SrMg2As2 in P-3m1, O on As's site, in the growth that favours it most by ML-r²SCAN+rVV10 with HSE06 band edges (remark: further charges may be stable) -> defect formation energy at the valence band maximum (q = 0) 2.38 eV
orthorhombic P₁₄SnZn in Pnma, no. 62, C dopant on a P site (C(P)), in the growth regime where the defect forms most readily by ML-r²SCAN with HSE06 band edges (remark: further charges may be stable) -> defect formation energy at the valence band maximum (q = 0) 2.34 eV
tetragonal AlCl₄Cu in P-42c, no. 112, Se dopant on a Cl site (Se(Cl)), in the growth regime where the defect forms most readily by ML-r²SCAN with HSE06 band edges (remark: further charges may be stable) -> defect formation energy at the valence band maximum (q = 0) 1.22 eV
Sn2O(SO4) in P-421c, Cl on O's site, in the growth that favours it most by ML-r²SCAN with HSE06 band edges (remark: further charges may be stable) -> defect formation energy at the valence band maximum (q = 0) 1.75 eV
monoclinic In₂Mo₄O₁₅ in P2₁/c, no. 14, N dopant on an O site (N(O)), in the growth regime where the defect forms most readily by ML-r²SCAN with HSE06 band edges (remark: further charges may be stable) -> defect formation energy at the valence band maximum (q = 0) 4.12 eV
Bi3InSe6 in Pm, Bi vacancy, in the growth that favours it most by ML-r²SCAN with HSE06 band edges (remark: further charges may be stable) -> defect formation energy at the valence band maximum (q = 0) 1.43 eV
orthorhombic Al₂O₅Si in Pnma, no. 62, N dopant on an O site (N(O)), in the growth regime where the defect forms most readily by ML-r²SCAN with HSE06 band edges (remark: further charges may be stable) -> defect formation energy at the valence band maximum (q = 0) 2.46 eV
orthorhombic BaS₄Sb₂ in Cccm, no. 66, Sb-site vacancy (V(Sb)), in the growth regime where the defect forms most readily by ML-r²SCAN with HSE06 band edges (remark: further charges may be stable) -> defect formation energy at the valence band maximum (q = 0) 1.48 eV
trigonal Ba₅O₉Pt₂ in P321, no. 150, Y dopant on a Ba site (Y(Ba)), in the growth regime where the defect forms most readily by ML-r²SCAN with HSE06 band edges (remark: further charges may be stable) -> defect formation energy at the valence band maximum (q = 0) 1.28 eV
rhombohedral CN₂Sr in R-3m, no. 166, H interstitial defect (Hᵢ), in the growth regime where the defect forms most readily by ML-r²SCAN with HSE06 band edges (remark: further charges may be stable) -> defect formation energy at the valence band maximum (q = 0) 2.69 eV
tetragonal ordered Cu₂CTe₀.₅S₀.₅ in I-4, no. 82, O dopant on a C site (O(C)), in the growth regime where the defect forms most readily by ML-r²SCAN with HSE06 band edges (remark: further charges may be stable) -> defect formation energy at the valence band maximum (q = 0) 2.47 eV
monoclinic KO₇P₂Y in C2/c, no. 15, native Y interstitial (Yᵢ), in the growth regime where the defect forms most readily by ML-r²SCAN with HSE06 band edges (remark: further charges may be stable) -> defect formation energy at the valence band maximum (q = 0) 7.09 eV
monoclinic Cd₂MgSe₃ in Cc, no. 9, Cu dopant on a Mg site (Cu(Mg)), in the growth regime where the defect forms most readily by ML-r²SCAN+rVV10 with HSE06 band edges (remark: further charges may be stable) -> defect formation energy at the valence band maximum (q = 0) 0.71 eV
tetragonal In₂MgPdS₄ in I-42m, no. 121, Pd-site vacancy (V(Pd)), in the growth regime where the defect forms most readily by ML-r²SCAN with HSE06 band edges (remark: further charges may be stable) -> defect formation energy at the valence band maximum (q = 0) 1.07 eV
Cu2MgSnSe4 in I-4, Zn on Cu's site, in the growth that favours it most by ML-r²SCAN with HSE06 band edges (remark: further charges may be stable) -> defect formation energy at the valence band maximum (q = 0) 0.73 eV
cubic Lu₂O₃ in Ia-3, no. 206, Er dopant on a Lu site (Er(Lu)), in the growth regime where the defect forms most readily by ML-r²SCAN with HSE06 band edges (remark: further charges may be stable) -> defect formation energy at the valence band maximum (q = 0) -0.09 eV
Zn3Si3Ag6Te2S12 in P21212, Sc on Si's site, in the growth that favours it most by ML-r²SCAN with HSE06 band edges (remark: further charges may be stable) -> defect formation energy at the valence band maximum (q = 0) 1.77 eV
Ca3Si8P14 in P21/c, Pt on P's site, in the growth that favours it most by ML-r²SCAN with HSE06 band edges (remark: further charges may be stable) -> defect formation energy at the valence band maximum (q = 0) 1.97 eV
monoclinic ScSe₂ in P2₁/c, no. 14, As dopant on a Se site (As(Se)), in the growth regime where the defect forms most readily by ML-r²SCAN+rVV10 with HSE06 band edges (remark: further charges may be stable) -> defect formation energy at the valence band maximum (q = 0) 0.88 eV
GeSi3 in P-4m2, Al on Ge's site, in the growth that favours it most by ML-r²SCAN with HSE06 band edges (remark: further charges may be stable) -> defect formation energy at the valence band maximum (q = 0) 1.09 eV
tetragonal ordered Zn₀.₈Mg₀.₂S in I-4m2, no. 119, Mg-on-Zn antisite defect (Mg(Zn)), in the growth regime where the defect forms most readily by ML-r²SCAN with HSE06 band edges (remark: further charges may be stable) -> defect formation energy at the valence band maximum (q = 0) 0.06 eV
cubic ordered In₀.₂₅Ga₀.₇₅As in P-43m, no. 215, Ce dopant on an In site (Ce(In)), in the growth regime where the defect forms most readily by ML-r²SCAN with HSE06 band edges (remark: further charges may be stable) -> defect formation energy at the valence band maximum (q = 0) 2.73 eV
rhombohedral O₁₂P₃RbSn₂ in R-3, no. 148, H interstitial defect (Hᵢ), in the growth regime where the defect forms most readily by ML-r²SCAN with HSE06 band edges (remark: further charges may be stable) -> defect formation energy at the valence band maximum (q = 0) 2.55 eV
monoclinic O₄PbZr in Pc, no. 7, Zr-on-Pb antisite defect (Zr(Pb)), in the growth regime where the defect forms most readily by ML-r²SCAN with HSE06 band edges (remark: further charges may be stable) -> defect formation energy at the valence band maximum (q = 0) 0.07 eV
tetragonal BeMnSe₂ in I-42d, no. 122, Be-site vacancy (V(Be)), in the growth regime where the defect forms most readily by ML-r²SCAN with HSE06 band edges (remark: further charges may be stable) -> defect formation energy at the valence band maximum (q = 0) 1.60 eV
monoclinic BeP₂ in C2/c, no. 15, O dopant on a P site (O(P)), in the growth regime where the defect forms most readily by ML-r²SCAN with HSE06 band edges (remark: further charges may be stable) -> defect formation energy at the valence band maximum (q = 0) 3.42 eV
triclinic B₁₂FeO₅₄S₁₁ in P1, no. 1, S-site vacancy (V(S)), in the growth regime where the defect forms most readily by ML-r²SCAN with HSE06 band edges (remark: further charges may be stable) -> defect formation energy at the valence band maximum (q = 0) 5.27 eV
Tb3CuSiSe7 in P63, Co on Tb's site, in the growth that favours it most by ML-r²SCAN with HSE06 band edges (remark: further charges may be stable) -> defect formation energy at the valence band maximum (q = 0) 1.91 eV
Bi2Te2Se in R-3m, Pb on Bi's site, in the growth that favours it most by ML-r²SCAN+rVV10 with HSE06 band edges (remark: further charges may be stable) -> defect formation energy at the valence band maximum (q = 0) 0.57 eV
rhombohedral Ba₆Nb₄O₁₈Sn in R-3m, no. 166, H interstitial defect (Hᵢ), in the growth regime where the defect forms most readily by ML-r²SCAN with HSE06 band edges (remark: further charges may be stable) -> defect formation energy at the valence band maximum (q = 0) 1.81 eV
orthorhombic Os₂Si₃ in Pbcn, no. 60, N dopant on a Si site (N(Si)), in the growth regime where the defect forms most readily by ML-r²SCAN with HSE06 band edges (remark: further charges may be stable) -> defect formation energy at the valence band maximum (q = 0) 4.87 eV
IrAs3 in Im-3, P on As's site, in the growth that favours it most by ML-r²SCAN with HSE06 band edges (remark: further charges may be stable) -> defect formation energy at the valence band maximum (q = 0) 0.03 eV